YS<sub>2</sub>Ge in Cmcm, (041) facet; an ML model of the study of adsorption in HSE06 (starting from r2SCAN's structures); adsorption energy of H by HSE06: 0.1 eV